ML estimates (not simulated directly).

According to ML-r2SCAN, a NiSi contact to AlGaAs₂(001) has an interface energy of 1.40 J/m².

At the ML model of a learned potential level, amorphous lanthanum silicon yttrium oxide (La₀.₆₂Si₀.₂₅Y₀.₁₃O₁.₆₂₅) shows a density of 5.33 g/cm³.

At the ML-r2SCAN with HSE06 band edges level, the sodium interstitial (Naᵢ) in BaAl₂S₄ (Fddd) (in the growth that favours it most) (remark: further charges may be stable) shows a formation energy with Fermi level in mid gap of -0.10 eV.

At the ML-r2SCAN+rVV10 level, Cu(001) on top of TiO₂(001) (anatase type) (remark: this method failed a lab check) shows a work of separation of 1.20 J/m².

According to ML-r2SCAN+rVV10 with HSE06 band edges, Fe(110) on top of wurtzite-type AlN(11−20) has an electron barrier of 2.76 eV.

According to ML-r2SCAN with hybrid band edges, the amorphous Ta₀.₉Lu₀.₁O₂.₄/1L WS₂ heterojunction (remark: a learned potential made the glass; this method failed a lab check) has an electron barrier of 0.79 eV.

According to ML-r2SCAN, a (1 1 1) slab of Mo₇Sb (F4₁32) has a work function of 4.15 eV.

According to ML-r2SCAN+U on a learned potential's paths, magnesium vacancy hopping in SrCaMgO₄ (P2₁) (ion charge: 2, path: the easiest) has a migration barrier of 2.16 eV.

According to ML-r2SCAN0, Na₄SnPtF₁₂ (P1) (remark: without LO-TO splitting) has a highest zone-center phonon frequency of 652 cm-1.

At the ML-r2SCAN level, a ReB₂ contact to InAs(001) shows an interface energy of 2.56 J/m².

At the ML model of the study of a defect (r2SCAN, against HSE06's band edges) level, interstitial H in SnNbO4 (Cm) (remark: further charges may be stable) shows a defect's formation energy in mid-gap, under the growth that favours it of 0.55 eV.

According to ML-r2SCAN, Ba3LaN4 (Pm) has a formation energy of -0.77 eV/atom.